compound & theory & remark & DC dielectric constant \\
\hline
non-crystalline S72Sb22P6 & ML-r²SCAN & a learned potential made the glass & 13.1 \\